Estimates for ideal, clean interfaces

When Sr2Ru3O10(10-1) on top of SmSF(001) is calculated with surrogate r2SCAN+rVV10 (remark: this method failed a lab check: work of separation), the work of separation is 1.1 J/m².